Approximate values from a learned model for materials that may not exist (not simulated directly):

* monolayer h-BN on Ta(111): ML-r2SCAN+rVV10 with HSE06 band edges (remark: this method failed a lab check) electron barrier 1.5 eV
* WSSe monolayer (Se side down) in contact with Sb(01-12): ML-r2SCAN+rVV10 with HSE06 band edges (remark: this method failed a lab check) electron barrier 0.9 eV
* WS<sub>2</sub> monolayer in contact with TiSe<sub>2</sub>: ML-r2SCAN+rVV10 with HSE06 band edges (remark: this method failed a lab check) electron barrier 1.6 eV
* GaS monolayer in contact with TiN(110): ML-r2SCAN+rVV10 with HSE06 band edges (remark: this method failed a lab check) electron barrier 0.9 eV
* WSi<sub>2</sub>N<sub>4</sub> monolayer in contact with Sc(10-10): ML-r2SCAN+rVV10 with HSE06 band edges (remark: this method failed a lab check) electron barrier 0.1 eV
* PtTe<sub>2</sub> monolayer in contact with TiS<sub>2</sub>: ML-r2SCAN+rVV10 with HSE06 band edges (remark: this method failed a lab check) electron barrier 1.0 eV
* monolayer WSSe (Se side down) on Sn(101): ML-r2SCAN+rVV10 with HSE06 band edges (remark: this method failed a lab check) electron barrier 1.1 eV
* SnSe monolayer in contact with CuZn(110): ML-r2SCAN+rVV10 with HSE06 band edges (remark: this method failed a lab check) electron barrier 0.8 eV
* HfSe<sub>2</sub> monolayer in contact with Pd(111): ML-r2SCAN+rVV10 with HSE06 band edges (remark: this method failed a lab check) electron barrier 0.4 eV
* HfSe<sub>2</sub> monolayer in contact with NiSi<sub>2</sub>(111): ML-r2SCAN+rVV10 with HSE06 band edges (remark: this method failed a lab check) electron barrier 0.3 eV
* GaS monolayer in contact with Mg(10-10): ML-r2SCAN+rVV10 with HSE06 band edges (remark: this method failed a lab check) electron barrier 0.3 eV
* SnSe<sub>2</sub> monolayer in contact with Ag(111): ML-r2SCAN+rVV10 with HSE06 band edges (remark: this method failed a lab check) electron barrier 0.0 eV